Surrogate-model predictions

ML-r2SCAN+rVV10 predicts that a P63/mmc cobalt (0001)/P-3m1 zirconium disulfide (0001) junction (remark: this method failed a lab check: work of separation) has a work of separation (WoS) of 1.27 J/m².
ML-r2SCAN+rVV10 gives an I-42d silica (001)/Pmn21 AgCd2GaS4 (100) junction a work of separation (WoS) of 1.69 J/m².